Surrogate-model predictions for real and hypothetical materials (not first-principles results)

crystal; symmetry; theory; remark; result
amorphous niobium hafnium boron oxide (Nb0.44Hf0.41B0.15O2.145); -; ML-r²SCAN+rVV10; a learned potential made the glass; dens. 6.0 g/cm3
B2ZnNi2(PO4)4; P1; ML-r²SCAN+U; -; modulus of rigidity 58 GPa
(10-17)-oriented Co6MnW4Si surface; #166; ML-RPBE; -; RPBE ΔE_ads(*H) -0.7 eV
MgSiN2 (010) (β-NaFeO2 type)–Pb (001) interface; -; ML-r²SCAN+rVV10 with HSE06 band edges; -; electron Schottky barrier 2.9 eV
Pd(001) on Ta3N5(110) (pseudobrookite structure); -; ML-r²SCAN+rVV10; this method failed a lab check; ideal work of separation 2.1 J m⁻²
(0001)-oriented CdNi2Co3Ge3 surface; #156; ML-r²SCAN; -; γ_surf 0.9 J m⁻²
amorphous silicon aluminum scandium oxide (Si0.43Al0.31Sc0.26O1.715); -; an ML model of a learned potential; -; dens. 2.8 g/cm3
crystalline Mo3HfN4 gate on a-ZrO2, with 2 O/nm² at the interface; -; ML-r²SCAN; a learned potential made the glass; unrelaxed work of separation 3.8 J m⁻²